| Formula | Space group | Functional | Result |
|---|---|---|---|
| MnScTiO$_5$ | Pbam | ML-r2SCAN shifted to the HSE06 gap | reciprocal dispersive power 18.5 |
| (NF$_3$)(SiF$_4$) | Cm | ML-HSE06+D3 | density 2.13 g cm⁻³ |